Predictions of a model fitted to DFT for real and hypothetical materials

compound, symmetry, method, mean linear thermal expansion at 300 K by r2SCAN [10⁻⁶/K]
LiMg₆Pd₄Zn₁₁, No. 127, "ML-r2SCAN, quasi-harmonic to first order", 19.4
Al₄MgRe₄, No. 139, "ML-r2SCAN, quasi-harmonic to first order", 7.1